Machine-learning estimates, not calculations

estimated r2SCAN meta-GGA run on cubic Mg1 O1 (space group Fm-3m), interstitial Te diffusion, rock-salt, +2 charge state finished: migration barrier = 1.7 eV
ML-r2SCAN meta-GGA run on hexagonal N4 Si3 (space group P63/m), interstitial Ga diffusion, β-phase, +3 charge state finished: migration barrier = 0.11 eV
ML-HSE06 hybrid DFT run on zinc-blende GaSb (space group F-43m), Mo on Ga's site next to Ta on Ga's site (remark: shallow levels aren't counted) finished: E(0/+1) - E_VBM = 0.32 eV
estimated HSE06 hybrid DFT run on orthorhombic Hf1 O2 (space group Pca21), Lu_Hf–V_Hf center (remark: shallow levels aren't counted) finished: E(-5/-3) - E_VBM = 2.18 eV
surrogate HSE06 hybrid DFT run on zinc blende GaAs (space group F-43m), W_Ga–V_Ga center finished: binding energy (positive means attraction) for neutral defects = 2.48 eV
ML-estimated HSE06 hybrid DFT run on α-quartz SiO2 (space group P3221), S_O–Y_Si center finished: binding energy (positive means attraction) for (S_O–Y_Si)^{••••} formed from S_O^{••} + Y_Si^{••} = 4.36 eV
ML-estimated HSE06 hybrid DFT run on c-BN, F_N–Ti_B center finished: binding energy (positive means attraction) for (F_N–Ti_B)^{•} formed from F_N^{•} + Ti_B^{×} = 2.22 eV
ML-estimated HSE06 hybrid DFT run on InGaZnO4 (space group P2/m), interstitial Fe next to interstitial Ga, an ordered alloy finished: binding energy (positive means attraction) for (Fe_i–Ga_i)^{•} formed from Fe_i^{×} + Ga_i^{•} = 0.52 eV